These calculated values have been blurred a little, so none is exact

α-quartz SiO₂, diffusion of O-site N via O vacancies, 1+ charge state
functional: approximate r²SCAN
remark: r2SCAN's barrier changed by -0.33 eV from the smaller supercell to the larger, so it may not be converged in the cell's size; In r2SCAN a form with the empty site further from the guest, or the host further rearranged, lies up to 1.1 eV below the lowest compact form; The r2SCAN search in 72 sites also met a path whose top is at only about 3.4 eV
3D migration energy barrier Em: 3.87 eV

wurtzite GaN, diffusion of interstitial B, 1+ charge state
functional: approximate r²SCAN
migration energy barrier Em parallel to the (0 0 1) plane: 1.4 eV

3C-SiC, diffusion of interstitial Ag, 1+ charge state
functional: approximate HSE
3D migration energy barrier Em: 0.75 eV

C (Fd-3m), Ge migration by the interstitial mechanism, diamond-cubic, charge +2
functional: approximate r²SCAN
3D migration energy barrier Em: 5.26 eV

rutile GeO₂, diffusion of interstitial Cu, 1+ charge state
functional: approximate r²SCAN
Em along [0 0 1]: 0.06 eV

zinc-blende GaSb, diffusion of Ga-site Be via Ga vacancies, 4- charge state
functional: approximate HSE
remark: The guest and the vacancy have formal charges of one sign, so they may repel, and be kept together only by the definition
3D migration energy barrier Em: 1.98 eV

HfSiO4 (I41/amd), C migration by the interstitial mechanism, zircon-type, charge +4
functional: approximate r²SCAN
Em along [0 0 1]: 1.82 eV

bixbyite Y₂O₃, diffusion of Y-site B via Y vacancies, 3- charge state
functional: approximate HSE
3D migration energy barrier Em: 2.53 eV

orthorhombic Si₂N₂O, diffusion of interstitial Au, 1- charge state
functional: approximate r²SCAN
Em along [0 0 1]: 0.65 eV

zinc-blende ZnTe, diffusion of interstitial He, neutral charge state
functional: approximate r²SCAN
3D migration energy barrier Em: 0.43 eV

monoclinic ZrO₂, diffusion of interstitial C, 2- charge state
functional: approximate r²SCAN
migration energy barrier Em parallel to the (1 0 0) plane: 2.14 eV

MgO (Fm-3m), Ga migration by the vacancy mechanism, rock-salt, on Mg's site, paired with a vacancy of Mg, charge -1
functional: approximate r²SCAN
3D migration energy barrier Em: 1.82 eV